Surrogate-model predictions

ML-predicted r2SCAN+rVV10 predicts that AgCd$_{2}$GaS$_{4}$(100) [Pmn2$_{1}$] grown on BN(110) [F-43m] has a work of separation of 0.41 J/m².
ML-predicted r2SCAN+rVV10 gives Co$_{2}$FeAl(110) [Fm-3m] grown on HfSi$_{2}$(010) [Cmcm] a work of separation of 3.9 J/m².